{"formula": "Dy1 Rb3 Tb2 Te6", "sg": "C2/m", "xc": "ML-r2SCAN+rVV10", "direction-averaged phonon thermal conductivity of the isotopically pure crystal at 300 K from the Boltzmann transport equation with r2SCAN [W m⁻¹ K⁻¹]": 1.88}
{"formula": "ZnCdSe (Zn fraction 0.375)/In₀.₅Al₀.₁₈₇₅Ga₀.₃₁₂₅As₀.₅₆₂₅P₀.₄₃₇₅ heterostructure on GaSb(001)", "xc": "ML-HSE06 + SOC", "remark": "this method failed a lab check", "valence band offset (Zn₀.₃₇₅Cd₀.₆₂₅Se relative to In₀.₅Al₀.₁₈₇₅Ga₀.₃₁₂₅As₀.₅₆₂₅P₀.₄₃₇₅) [eV]": -0.66}
{"formula": "MgEr on Si(001)", "xc": "ML-r2SCAN with HSE06 band edges", "remark": "this method failed a lab check; 4f levels left out", "n-type Schottky barrier [eV]": 0.09}
{"formula": "Al1 Hf8 Ti3", "sg": "R3m", "xc": "ML-DFT (r2SCAN)", "plasma frequency [eV]": 2.25}
{"formula": "RuPdAs6", "sg": "C2/m", "xc": "ML-DFT (r2SCAN)", "shear modulus of elasticity [GPa]": 73}
{"formula": "Cu alloyed with Hf (T = 650 K)", "xc": "ML-DFT (r2SCAN)", "free energy of solute segregation to grain boundaries [eV]": -0.84}
{"formula": "amorphous S₀.₅₃Ge₀.₃₅Te₀.₁₂", "xc": "an ML model of a learned potential", "mass density [g/cm^3]": 3.25}
{"formula": "amorphous Ge54Sb21Se25", "xc": "ML-r2SCAN+rVV10", "remark": "a learned potential made the glass", "mass density [g/cm^3]": 5.27}